Surrogate-model predictions

Within ML-estimated r2SCAN+rVV10, tetragonal FePt (101)/orthorhombic ScAlO₃ (100) (remark: this method failed a lab check: work of separation) is found to have a work of separation of 1.4 J/m².

P63/mmc Mo2GaC(0001) on Pm-3m TiTc(111) was studied in ML-estimated r2SCAN+rVV10, where its work of separation equals 5.13 J/m².

Within ML-estimated r2SCAN+rVV10, P6/mmm TaB2(0001) on Pm-3m CuAu3(111) is found to have a work of separation of 3.89 J/m².

P21/c Co2Al9(101) on P63/mmc Co(10-10) was studied in ML-estimated r2SCAN+rVV10, where its work of separation equals 3.81 J/m².

Within ML-estimated r2SCAN+rVV10, hexagonal Os (0001)/cubic OsSi (100) (remark: this method failed a lab check: work of separation) is found to have a work of separation of 5.08 J/m².

Within ML-estimated r2SCAN+rVV10, P6/mmm LaCu2(0001) on P63/mmc AuSn(10-10) is found to have a work of separation of 2 J/m².

Within ML-estimated r2SCAN+rVV10, orthorhombic BaH₂ (001)/orthorhombic Cu₂MgSiSe₄ (010) is found to have a work of separation of 1.04 J/m².

Within ML-estimated r2SCAN+rVV10, cubic TaRuSb (110)/tetragonal InGaSb₂ (100) [zincblende (110)] is found to have a work of separation of 2.32 J/m².

Within ML-estimated r2SCAN+rVV10, tetragonal Hf₂Ge (211)/orthorhombic ScSi (010) is found to have a work of separation of 2.8 J/m².

Within ML-estimated r2SCAN+rVV10, cubic Cu (100)/tetragonal CuAlSe₂ (103) (remark: this method failed a lab check: work of separation) is found to have a work of separation of 1.63 J/m².

Within ML-estimated r2SCAN+rVV10, tetragonal Sn (101)/cubic TbHg (110) is found to have a work of separation of 1.72 J/m².

Pt (111) deposited on BaO (110) was studied in ML-estimated r2SCAN+rVV10 (remark: this method failed a lab check: a work of adhesion's change between two substrates), where its work of separation equals 1.47 J/m².

P63/mmc La(0001) on I4/mmm TiGa3(101) was studied in ML-estimated r2SCAN+rVV10, where its work of separation equals 2.8 J/m².

Within ML-estimated r2SCAN+rVV10, rhombohedral PtCoO₂ (011̄2)/cubic Fe₃O₄ (100) is found to have a work of separation of 2.42 J/m².

Within ML-estimated r2SCAN+rVV10, cubic ScS (100)/tetragonal Mo₂N (001) is found to have a work of separation of 1.89 J/m².

Within ML-estimated r2SCAN+rVV10, cubic Ni₃Si (100)/tetragonal Ba₂ZrO₄ (001) (remark: this method failed a lab check: work of separation) is found to have a work of separation of 1.28 J/m².

hexagonal ZrNi₃ (101̄0)/cubic Na₂Te (111) was studied in ML-estimated r2SCAN+rVV10 (remark: this method failed a lab check: work of separation), where its work of separation equals 1.1 J/m².

hexagonal Be (0001)/rhombohedral RbErO₂ (0001) was studied in ML-estimated r2SCAN+rVV10 (remark: this method failed a lab check: work of separation), where its work of separation equals 0.42 J/m².

Within ML-estimated r2SCAN+rVV10, hexagonal Nb₃Se₄ (101̄0)/hexagonal NbAu₂ (101̄1) is found to have a work of separation of 1.82 J/m².

Within ML-estimated r2SCAN+rVV10, tetragonal CuInS₂ (101)/tetragonal CuGaSe₂ (101) is found to have a work of separation of 1.13 J/m².

Within ML-estimated r2SCAN+rVV10, orthorhombic Ag₂BaSnSe₄ (010)/cubic GaAs (111)A is found to have a work of separation of 0.97 J/m².

tetragonal BaNb₇O₉ (001)/rhombohedral Ba₃As₂O₈ (0001) was studied in ML-estimated r2SCAN+rVV10 (remark: this method failed a lab check: work of separation), where its work of separation equals 0.73 J/m².

Within ML-estimated r2SCAN+rVV10, Pm-3m TmMg(100) on I4/m Zr5Te4(100) is found to have a work of separation of 1.63 J/m².

Fd-3m ZnCr2O4(110) on P-43m Cu3NbSe4(110) was studied in ML-estimated r2SCAN+rVV10, where its work of separation equals 1.26 J/m².

Within ML-estimated r2SCAN+rVV10, Fm-3m HoTe(100) on I4/mcm W5Si3(100) is found to have a work of separation of 1.9 J/m².

cubic PtIn₂ (111)/cubic NaCl (100) was studied in ML-estimated r2SCAN+rVV10 (remark: this method failed a lab check: work of separation), where its work of separation equals 0.36 J/m².

Within ML-estimated r2SCAN+rVV10, hexagonal Re (0001)/cubic TbAs (100) is found to have a work of separation of 2.5 J/m².

Within ML-estimated r2SCAN+rVV10, tetragonal Nb₃Si₂ (110)/hexagonal YCu₅ (101̄0) is found to have a work of separation of 3.52 J/m².

Within ML-estimated r2SCAN+rVV10, trigonal PtSe₂ (0001)/orthorhombic ZnCl₂ (010) (remark: this method failed a lab check: work of separation) is found to have a work of separation of 0.25 J/m².

Within ML-estimated r2SCAN+rVV10, Ni (001) deposited on B-terminated VB₂ (0001) (remark: this method has passed no lab check, and failed one on pairs that react) is found to have a work of separation of 5.17 J/m².

Within ML-estimated r2SCAN+rVV10, Pm-3m BaMoO3(110) on Cmcm CsCuO(110) (remark: this method failed a lab check: work of separation) is found to have a work of separation of 0.39 J/m².

Within ML-estimated r2SCAN+rVV10, Al₃Sc (111) deposited on LiNbO₃ (112̄0) (remark: this method failed a lab check: a work of adhesion's change between two substrates) is found to have a work of separation of 1.53 J/m².